# Output of a DFT surrogate for possibly hypothetical materials

compound	symmetry	theory	localised surface plasmon Q factor (−ε_1/ε_2) for 633 nm light
Ba3In2Al2	Amm2, No. 38	ML-DFT (r2SCAN)	0.04
Sb3TePd5Au3	C2/m, No. 12	ML-DFT (r2SCAN)	0.52
SnAu5Ba8	I-42m, No. 121	ML-DFT (r2SCAN)	0.50
Sr2YNi2	P4/mbm, No. 127	ML-DFT (r2SCAN)	0.18
Er2Zn	I4/mcm, No. 140	ML-DFT (r2SCAN)	0.42
Y3Au4Cu7	C2/m, No. 12	ML-DFT (r2SCAN)	0.58
BaAu2BiP	P21/m, No. 11	ML-DFT (r2SCAN)	0.01
Zr6GeTe2	P-62m	ML-DFT (r2SCAN)	0.20